Properties predicted by machine learning:

Calculations on ZrSc3Si2BiSb (space group P-6m2) with ML-DFT (r2SCAN) yield an ε″ (interband, 3 eV) of 14.6.
With ML-DFT (r2SCAN), we obtain for Cu2Ir5Pt5 (space group C2/m) an ε″ (interband, 3 eV) of 14.7.
With ML-DFT (r2SCAN), we obtain for Sc3MnIr4 (space group P4/mmm) an ε″ (interband, 3 eV) of 10.0.
With ML-DFT (r2SCAN), we obtain for Cu6Au (space group R-3m) an ε″ (interband, 3 eV) of 6.34.